Predictions of a model fitted to DFT for real and hypothetical materials (not first-principles results).

ML-r2SCAN+SOC predicts that Rb4ScAl3Se8S24 (space group P63mc) has a valence spin splitting of 0.04 meV.